Machine-learning estimates for real and hypothetical materials (not simulated directly):

Within ML-r2SCAN, the (110) surface of NaZnSb in F-43m is found to have an ionisation energy of 3.59 eV.
Within ML-r2SCAN, the (10-11) facet of Ra3P2Se8 in P-3m1 is found to have an ionisation energy of 4.96 eV.
Within ML-r2SCAN+rVV10, the rhombohedral Bi3Se4 (0001)/monoclinic HfO2 (11-1) interface (remark: this method failed a lab check) is found to have a W_sep of 0.39 J m-2.
Within ML-PBEsol, the (001) facet of SrAc2O2 in I4/mmm is found to have an E_vac − EF of 2.63 eV.